| Formula | Space group | Method | Atomisation energy per atom [eV per atom] |
|---|---|---|---|
| NiAu3 | Pm-3m | ML-r2SCAN | 3.61 |
| Sc6Pd16Al7 | Fm-3m | ML-r2SCAN | 4.86 |
| CaHg2ZnTe4 | I-42m | ML-r²SCAN+rVV10 | 2.45 |
| Tb3BC2N | Cmcm | ML-r2SCAN | 6.52 |
| CuGeSbSe | Pca21 | ML-r²SCAN+rVV10 | 3.52 |
| La4Nb2Ga3P3 | C2/c | ML-r2SCAN | 5.02 |
| LaCo4Bi12 | Im-3 | ML-r²SCAN+rVV10 | 3.27 |
| BaMgP | P213 | ML-r2SCAN | 3.24 |